Approximate values from a learned model (not calculations).

Within ML-DFT (r2SCAN), Ba2CuAgCl4F6 (Cmcm) is found to have a κ_min of 0.548 W/m-K.
Sc5TaC4 (C2) was studied in ML-DFT (r2SCAN) (remark: probably metallic, and in good metals electrons carry most of the heat), where its κ_min equals 1.43 W/m-K.
La3Pd2CuAg3 (P-62m) was studied in ML-DFT (r2SCAN) (remark: probably metallic, and in good metals electrons carry most of the heat), where its κ_min equals 0.490 W/m-K.
Within ML-DFT (r2SCAN), BaLa2O4 (Cmcm) is found to have a κ_min of 0.757 W/m-K.
Within ML-DFT (r2SCAN), Mn3Au2In (P4/mmm) (remark: probably metallic, and in good metals electrons carry most of the heat) is found to have a κ_min of 0.643 W/m-K.
SnAg4Zn (F-43m) was studied in ML-DFT (r2SCAN) (remark: probably metallic, and in good metals electrons carry most of the heat), where its κ_min equals 0.547 W/m-K.
Within ML-DFT (r2SCAN), Au2CuInSe4 (I-4) (remark: probably metallic, and in good metals electrons carry most of the heat) is found to have a κ_min of 0.361 W/m-K.
C7H6CoMo2N4O7 (P-1) was studied in ML-r2SCAN+rVV10, where its κ_min equals 1.13 W/m-K.